Formula	Space group	Case	Method	Remark	Result
MoHfPbO₆	P4₂nm	-	ML-r2SCAN+U	-	valence-band hole effective mass 1.41 m₀
Ba₄Be₃Si₃S₁₂Te	P-43n	-	ML-r²SCAN	-	valence-band hole effective mass 4.2 m₀
ZnS₁₋ₓSeₓ (x = 0.875)/GaAs₁₋ₓSbₓ (x = 0.5) heterojunction (substrate: GaAs(001))	-	-	ML-HSE06+SOC	this method failed a lab check	valence band offset Ev(ZnS₀.₁₂₅Se₀.₈₇₅) − Ev(GaAs₀.₅Sb₀.₅) -1.60 eV
Zn₀.₆₈₇₅Cd₀.₃₁₂₅S₀.₈₁₂₅Te₀.₁₈₇₅/GaAs heterojunction (substrate: Ge(110))	-	-	ML-HSE06+SOC	this method failed a lab check	valence band offset Ev(Zn₀.₆₈₇₅Cd₀.₃₁₂₅S₀.₈₁₂₅Te₀.₁₈₇₅) − Ev(GaAs) -0.90 eV
C₁₈H₁₅N₅O	P-1	-	ML-r2SCAN+rVV10	-	valence-band hole effective mass 8.6 m₀
Na2Ca3I8	C2/m	(60-1) surface	ML-r2SCAN+rVV10	-	surface energy σ 0.22 J/m²
Sc3Zn2Ga	Cm	(001) surface	ML-r²SCAN	-	surface energy σ 1.35 J/m²
α-Ga₂O₃(0001) contacted by WB₂	-	-	ML-r2SCAN with HSE06 band edges	this method failed a lab check	Schottky barrier height for electrons 0.47 eV
glassy Al₀.₉₂Mg₀.₀₈O₀.₈₀₈N₀.₄₃₅	-	-	ML-r2SCAN+rVV10	a learned potential made the glass	formation energy -2.49 eV/atom
amorphous SiO₂/HfO₂ interface modified by an oxide layer of 75 at.% Ho and 25 at.% U on a cation basis	-	-	ML-r²SCAN	a learned potential made the glass; this method failed a lab check; the HfO2 is largely crystalline	ΔVth -0.231 V
Zr₂Ti₂MoRh	Fm-3m	-	ML-r2SCAN, quasi-harmonic to first order	-	αV/3 at 300 K (r2SCAN) 6.8 10⁻⁶/K
ZrSnS3	Pnma	Nb on Zr's site, in the growth that favours it most	ML-r2SCAN+rVV10 with HSE06 band edges	further charges may be stable	midgap formation energy 0.77 eV